Surrogate-model predictions

Compound  System  Method  Remark  Charge-state transition level (2+/+) referenced to the VBM [eV]
rock-salt magnesia  boron-carbon pair (B_Mg–C_i)  ML-HSE06  shallow levels aren't counted  2.79